{"formula": "fcc Ni(100)/tetragonal Cu2ZnGeSe4(001)", "xc": "ML-r2SCAN+rVV10 with HSE06 band edges", "remark": "this method failed a lab check", "p-type SBH [eV]": 0.4}
{"formula": "tetragonal S8SbTi6", "sg": "P4/mbm", "xc": "ML-r2SCAN meta-GGA", "C44 [GPa]": 33}
{"formula": "Ga0.5In0.5P/Ge0.15625Si0.84375 on CdS(001)", "xc": "ML-HSE06+SOC", "predicted band gap Eg of the second layer [eV]": 0.43}
{"formula": "monoclinic Ce2EuSe8Si2", "sg": "Cc", "xc": "ML-r2SCAN meta-GGA", "density of states effective mass for electrons [m_e]": 14}